# Output of a DFT surrogate

When MgTa3Pd2 (Fmm2) is calculated with ML-r²SCAN, the elastic constant (C33) is 259 GPa. When Pb6H18Cl2CoN18O4 (P1) is calculated with ML-r2SCAN+rVV10, the hole density of states mass is 8.2 m_e. We ran ML-r²SCAN on Zr6MnSi2 (P-62m) and found that its Curie Weiss temperature is 555 K. When Ca2(NO3)(OH)3 (P-62m) is calculated with ML-r²SCAN, the largest longitudinal d is 5.7 pC/N. When melt-quenched amorphous 41.6Ga2O3–35.4Al2O3–23SnO2 (mol%) is calculated with ML-r2SCAN+rVV10 (remark: a learned potential made the glass), the mean coordination of the cations is 4.79. When CuGaTeSe (I212121) is calculated with ML-r2SCAN+rVV10 and r2SCAN, the largest longitudinal g is 5 mV m/N. When Si3Nb (Pm-3n) is calculated with ML-r²SCAN, the interband ε2 (1.5 eV) is 19.5. When ordered Cs1.5K1.5Ba2PaS6 (C2/m) is calculated with ML-r²SCAN, the r2SCAN gap without the coupling is 2.23 eV. When BaPu2F8 (I422) is calculated with ML-r2SCAN shifted to the HSE06 gap, the refractive index at 589 nm (across c) is 1.59. When Rb2Na3Tl3Te4 (Pmm2) is calculated with ML-r2SCAN+rVV10 shifted to the HSE06 gap, the efficiency of an ideal solar cell 0.5 μm thick by direct absorption is 20.9 %. When Be4ZnCr3B3Se14 (C2/m) is calculated with ML-r2SCAN+rVV10, the vibrational free energy (298 K) is 11 meV/atom. When Fe6CuPd2 (P2/m) is calculated with ML-r²SCAN, the log moment slope with log volume is 0.41.